Estimated by a model fitted to DFT

We ran surrogate r2SCAN+rVV10 on a film of Y<sub>3</sub>Ge<sub>5</sub> (001) [Fdd2] on NbO (100) [Pm-3m] and found that its ideal work of separation (W<sub>sep</sub>) is 3.81 J/m².

When a film of Yb (100) [Fm-3m] on PtSi (100) [Pnma] is calculated with surrogate r2SCAN+rVV10, the ideal work of separation (W<sub>sep</sub>) is 3.35 J/m².

When a film of AlGaAs<sub>2</sub> (001) [P-4m2] [zincblende (100)] on SrSnO<sub>3</sub> (101) [Pnma] is calculated with surrogate r2SCAN+rVV10, the ideal work of separation (W<sub>sep</sub>) is 1.39 J/m².

We ran surrogate r2SCAN+rVV10 on P63/mmc Ti2AlN(0001) on Fd-3m YRh2(110) and found that its ideal work of separation (W<sub>sep</sub>) is 4.6 J/m².

We ran surrogate r2SCAN+rVV10 on a film of Ru<sub>4</sub>Si<sub>3</sub> (001) [Pnma] on VH<sub>2</sub> (111) [Fm-3m] and found that its ideal work of separation (W<sub>sep</sub>) is 2.85 J/m².

When a film of La (110) [Fm-3m] on SrO (100) [Fm-3m] is calculated with surrogate r2SCAN+rVV10 (remark: this method failed a lab check: work of separation), the ideal work of separation (W<sub>sep</sub>) is 1.13 J/m².

We ran surrogate r2SCAN+rVV10 on I41md NbP(001) on I4/mmm TiAl3(101) and found that its ideal work of separation (W<sub>sep</sub>) is 3.76 J/m².

When a film of TaIr<sub>3</sub> (110) [Pm-3m] on ScGe (001) [Cmcm] is calculated with surrogate r2SCAN+rVV10, the ideal work of separation (W<sub>sep</sub>) is 4.47 J/m².